Estimates for ideal, clean interfaces

{"compound": "CuGaO2(01-12) [R-3m] grown on Li2PdO2(001) [Immm]", "method": "ML-predicted r2SCAN+rVV10", "work per unit area to separate the interface into two free surfaces [J m⁻²]": 1.1}
{"compound": "TiTc(110) [Pm-3m] grown on WSi2(001) [I4/mmm]", "method": "ML-predicted r2SCAN+rVV10", "work per unit area to separate the interface into two free surfaces [J m⁻²]": 4.82}
{"compound": "WSi2(110) [I4/mmm] grown on Nb4AlC3(0001) [P6_3/mmc]", "method": "ML-predicted r2SCAN+rVV10", "work per unit area to separate the interface into two free surfaces [J m⁻²]": 4.74}
{"compound": "CoGe(100) [C2/m] grown on Ta3Al2C(110) [P4_132]", "method": "ML-predicted r2SCAN+rVV10", "work per unit area to separate the interface into two free surfaces [J m⁻²]": 4.08}
{"compound": "P6/mmm YB2(10-10) on Pm-3m MgAu(110)", "method": "ML-predicted r2SCAN+rVV10", "work per unit area to separate the interface into two free surfaces [J m⁻²]": 3.06}
{"compound": "Co(10-11) [P6_3/mmc] grown on CuBr(110) [F-43m]", "method": "ML-predicted r2SCAN+rVV10", "remark": "this method failed a lab check: work of separation", "work per unit area to separate the interface into two free surfaces [J m⁻²]": 1.53}
{"compound": "Ru4Si3(010) [Pnma] grown on ScAlN2(010) [Pmc2_1] [wurtzite (10-10)]", "method": "ML-predicted r2SCAN+rVV10", "remark": "this method failed a lab check: work of separation", "work per unit area to separate the interface into two free surfaces [J m⁻²]": 2.32}
{"compound": "Cu(100) [Fm-3m] grown on Nb5Si3(100) [I4/mcm]", "method": "ML-predicted r2SCAN+rVV10", "work per unit area to separate the interface into two free surfaces [J m⁻²]": 3.64}
{"compound": "TiSi2(010) [Cmcm] grown on ScNi2(110) [Fd-3m]", "method": "ML-predicted r2SCAN+rVV10", "work per unit area to separate the interface into two free surfaces [J m⁻²]": 4.43}
{"compound": "HoRh(110) [Pm-3m] grown on TiRe(100) [Pm-3m]", "method": "ML-predicted r2SCAN+rVV10", "work per unit area to separate the interface into two free surfaces [J m⁻²]": 3.93}
{"compound": "PtSi(011) [Pnma] grown on CaO(100) [Fm-3m]", "method": "ML-predicted r2SCAN+rVV10", "remark": "this method failed a lab check: work of separation", "work per unit area to separate the interface into two free surfaces [J m⁻²]": 1.53}
{"compound": "Mg(0001) [P6_3/mmc] grown on HfC(100) [Fm-3m]", "method": "ML-predicted r2SCAN+rVV10", "work per unit area to separate the interface into two free surfaces [J m⁻²]": 1.56}
{"compound": "HgIn(01-12) [R-3m] grown on Pd(111) [Fm-3m]", "method": "ML-predicted r2SCAN+rVV10", "work per unit area to separate the interface into two free surfaces [J m⁻²]": 3}
{"compound": "Cr3C2(001) [Pnma] grown on Al(100) [Fm-3m]", "method": "ML-predicted r2SCAN+rVV10", "work per unit area to separate the interface into two free surfaces [J m⁻²]": 3.93}
{"compound": "CoAl(110)–Ta2Si(101) (CuAl2 type) interface", "method": "ML-predicted r2SCAN+rVV10", "remark": "this method has passed no lab check, and failed one on pairs that react", "reversible work per unit area to separate the interface into two free surfaces [J m⁻²]": 3.87}
{"compound": "LaSb(100) [Fm-3m] grown on TiC(100) [Fm-3m]", "method": "ML-predicted r2SCAN+rVV10", "work per unit area to separate the interface into two free surfaces [J m⁻²]": 1.13}